Rough figures, taken from calculations and perturbed at random

{"formula": "diamond-cubic Ge", "sg": "Fd-3m", "case": "C occupying one Ge site with the O_i defect as its nearest neighbour", "xc": "approximate HSE06", "binding energy (positive if they attract) (Fermi level at the valence band's top) [eV]": 0.61}
{"formula": "alpha-quartz GeO2", "sg": "P3121", "case": "first-neighbour pair formed by one F atom in place of a host O atom and a single Hf atom replacing Ge", "xc": "approximate HSE06", "equilibrium binding energy at mid-gap [eV]": 0.27}
{"formula": "beta-Ga2O3", "case": "complex of F substituting for O and substitutional F on the O site at nearest-neighbour separation", "xc": "approximate HSE06", "pair binding energy for a Fermi level at mid-gap [eV]": -0.69}
{"formula": "monoclinic ZrO2", "sg": "P21/c", "case": "complex of an interstitial H atom and a vacant Zr site at nearest-neighbour separation", "xc": "approximate HSE06", "remark": "the host may rearrange around v_Zr–H_i(+1); the host may rearrange around v_Zr(0); v_Zr can rearrange into a lower defect", "binding energy of the complex formed via v_Zr(0) + H_i(+1) → v_Zr–H_i(+1) [eV]": 0.65}